At the ML-r2SCAN+rVV10 level, SnAlTe3 (R32) shows a stiffness matrix element C33 of 30 GPa.